Learned estimates of DFT results

formula	theory	remark	hole barrier [eV]
Ta<sub>2</sub>C contact on AlN(10-10)	ML-r2SCAN with HSE06 band edges	this method failed a lab check	3.14
Hf<sub>5</sub>Si<sub>3</sub> contact on Si(110)	ML-r2SCAN with HSE06 band edges	this method failed a lab check	0.76
VN contact on AlGaN<sub>2</sub>(0001)	ML-r2SCAN with HSE06 band edges	this method failed a lab check	2.34
HfMo<sub>2</sub> contact on GaN(0001)	ML-r2SCAN with HSE06 band edges	this method failed a lab check	2.52
ErPt<sub>2</sub> contact on Si(001)	ML-r2SCAN with HSE06 band edges	this method failed a lab check; 4f levels left out	0.62
ZrH on c-BN(001)	ML-r2SCAN with HSE06 band edges	this method failed a lab check	2.69
NbRh contact on Ge(110)	ML-r2SCAN with HSE06 band edges	this method failed a lab check	0.07
RhSn contact on AlGaN<sub>2</sub>(000-1)	ML-r2SCAN with HSE06 band edges	this method failed a lab check	1.47
Ho contact on β-Ga<sub>2</sub>O<sub>3</sub>(100)	ML-r2SCAN with HSE06 band edges	this method failed a lab check; 4f levels left out	4.17
LuLa<sub>2</sub> contact on InGaAs<sub>2</sub>(001)	ML-r2SCAN with HSE06 band edges	this method failed a lab check	0.97
Ni3B on β-Ga2O3(001)	ML-r2SCAN with HSE06 band edges	this method failed a lab check	3.53
YCu2 on InGaAs2(001)	ML-r2SCAN with HSE06 band edges	this method failed a lab check	0.91
Hf<sub>5</sub>Si<sub>3</sub> contact on AlP(110)	ML-r2SCAN with HSE06 band edges	this method failed a lab check	1.72
VN on Ge(111)	ML-r2SCAN with HSE06 band edges	this method failed a lab check	-0.05
Ta<sub>2</sub>AlC contact on GaSb(001)	ML-r2SCAN with HSE06 band edges	this method failed a lab check	0.27
ScH<sub>2</sub> contact on Ge(001)	ML-r2SCAN with HSE06 band edges	this method failed a lab check	0.26
Lu<sub>5</sub>Si<sub>3</sub> contact on Si(110), with segregated Bi	ML-r2SCAN with HSE06 band edges	this method failed a lab check	0.82
C<sub>49</sub>-TiSi<sub>2</sub> contact on AlGaN<sub>2</sub>(000-1)	ML-r2SCAN with HSE06 band edges	this method failed a lab check	2.90
HfGa<sub>3</sub> contact on InGaAs<sub>2</sub>(110)	ML-r2SCAN with HSE06 band edges	this method failed a lab check	0.62
Sc<sub>5</sub>Si<sub>3</sub> contact on AlGaN<sub>2</sub>(0001)	ML-r2SCAN with HSE06 band edges	this method failed a lab check	3.09
MoB contact on c-BN(001)	ML-r2SCAN with HSE06 band edges	this method failed a lab check	2.74
Ni2In3 on H-terminated diamond(110)	ML-r2SCAN with HSE06 band edges	this method failed a lab check	0.38
MgRh contact on CdS(10-10)	ML-r2SCAN with HSE06 band edges	this method failed a lab check	2.02
MoNi4 on Si(001)	ML-r2SCAN with HSE06 band edges	this method failed a lab check	0.54
TaGe2 on AlGaAs2(110)	ML-r2SCAN with HSE06 band edges	this method failed a lab check	0.90
YH2 on ZnO(0001)	ML-r2SCAN with HSE06 band edges	this method failed a lab check	2.93
ZrGe on 3C-SiC(110)	ML-r2SCAN with HSE06 band edges	this method failed a lab check	1.72
HfPt3 on Ga2AsP(110)	ML-r2SCAN with HSE06 band edges	this method failed a lab check	0.79
LaPt<sub>5</sub> contact on InAs(001)	ML-r2SCAN with HSE06 band edges	this method failed a lab check	0.61
Ti<sub>4</sub>P<sub>3</sub> contact on AlN(0001)	ML-r2SCAN with HSE06 band edges	this method failed a lab check	3.34
NiAl contact on β-Ga<sub>2</sub>O<sub>3</sub>(001)	ML-r2SCAN with HSE06 band edges	this method failed a lab check	4.22
VPd<sub>2</sub> contact on AlGaN<sub>2</sub>(000-1)	ML-r2SCAN with HSE06 band edges	this method failed a lab check	2.09